Surrogate-model predictions

formula  method  remark  work of separation [J/m²]
In(101) on CaCO3(10−14) (calcite structure)  ML-r2SCAN+rVV10  this method failed a lab check: a work of adhesion's change between two substrates  0.4
orthorhombic HfSi2(021)/face-centered cubic Au(110) interface  ML-r2SCAN+rVV10  -  2.64
tetragonal CdSnAs2(100)/defect chalcopyrite ZnAl2Te4(100) interface  ML-r2SCAN+rVV10  -  1.26
Pm-3n V3Ge(110) on Fm-3m HfN(100)  ML-r2SCAN+rVV10  -  4.41
MgCu2-type ScNi2(100)/trigonal ZrTe2(0001) interface  ML-r2SCAN+rVV10  -  1.65
MAX-phase Zr2InN(0001)/CsCl-type TiRe(111) interface  ML-r2SCAN+rVV10  -  4.51
tetragonal CdSnP2(110)/monoclinic As2S3(010) interface  ML-r2SCAN+rVV10  -  0.34
trigonal SnS2(0001)/hexagonal Na3P(0001) interface  ML-r2SCAN+rVV10  -  0.63
cubic YMg(100)/cubic perovskite RbCaF3(100) interface  ML-r2SCAN+rVV10  this method failed a lab check: work of separation  0.79
δ-TaNi3(001)/orthorhombic HfSi(210) interface  ML-r2SCAN+rVV10  -  3.72
Pm-3m YPt3(111) on Pm-3m ZrIr3(111)  ML-r2SCAN+rVV10  -  4.61
Fm-3m CaTe(100) on F-43m AlSb(110)  ML-r2SCAN+rVV10  -  0.26